Surrogate-model predictions

Nb (100)/TiAlN2 (001) [rock salt (100)] junction by ML-predicted r2SCAN+rVV10 => work per unit area to separate the interface into two free surfaces 3.29 J/m^2